A fitted model's guesses for possibly hypothetical materials (not first-principles results).

Calculations on MgZr6CoSi5Rh4 [I-4m2, #119] with ML-r²SCAN yield a formation energy of -0.9 eV per atom.